- PbZrO₃/NaTa₀.₅Sb₀.₅O₃ interface, strained to LaAl₀.₇₅Sc₀.₂₅O₃ (001): an ML model of a dielectric-dependent hybrid + spin-orbit coupling (remark: this method failed a lab check) electron barrier from the first layer into the second 0.59 eV
- Sn₂WSr₂O₇ (P-42₁m, no. 113): ML-r2SCAN+rVV10 energy of formation -2.37 eV per atom
- a-Ge–As–Se–S (27 at.% Ge, 21 at.% As, 44 at.% Se and 8 at.% S): ML-DFT-HSE06 (remark: a learned potential made the glass) estimated gap without tail states 2.04 eV
- Ga₂O₃(0001) [R-3c] on top of SrBi₂O₄(100) [C2/m]: ML-r2SCAN+rVV10 with HSE06 band edges valence offset (film less substrate) -0.86 eV
- ScZnNi₂Te₂Pt₆ (P3m1, no. 156): ML-DFT-PBEsol resistivity at 300 K 27.5 μΩ cm
- TiZnPr₂O₆ (P2₁/c, no. 14), (111) facet: ML-r2SCAN+U (remark: 4f levels left out) ionization potential 6.29 eV
- Lu₈O (P-4m2, no. 115): ML-DFT-r2SCAN energy of formation -0.65 eV per atom
- Xe(111) [Fm-3m] on top of La₂O₂Te(101) [I4/mmm]: ML-r2SCAN+rVV10 with HSE06 band edges valence offset (film less substrate) -5.04 eV
- Cu₂La₃ (R-3, no. 148): ML-DFT-r2SCAN bulk modulus 40.6 GPa
- interface between Cd₃Sn and a-HfSiO₄: ML-DFT-r2SCAN (remark: a learned potential made the glass; this method failed a lab check) effective work function 4.19 eV
- a-BaBON (32.5 at.% Ba, 16.7 at.% B, 37.1 at.% O and 13.7 at.% N): ML-r2SCAN+rVV10 (remark: a learned potential made the glass) density 4.89 g/cm³
- Pt₂BaO₅ (Pnma, no. 62), Fe_Pt center: ML-r2SCAN with HSE06 band edges (remark: further charges may be stable) transition level above valence band (+1/0) 0.71 eV
- Pt₄LaB₄ (P4₂/n, no. 86), (130) facet: ML-DFT-r2SCAN work function 4.30 eV
- wurtzite-stannite CdLi₂GeS₄, V_S⁰ center, S-rich chemical potentials: ML-DFT-r2SCAN defect formation energy 2.27 eV
- SnNa₈Si₆O₁₈ (R-3m, no. 166): ML-DFT-r2SCAN electronic permittivity 2.55
- amorphous germanium tin barium oxide (Sn/(Ge+Sn+Ba) = 0.3, Ba/(Ge+Sn+Ba) = 0.06): ML-DFT-r2SCAN (remark: a learned potential made the glass) static dielectric constant 9.3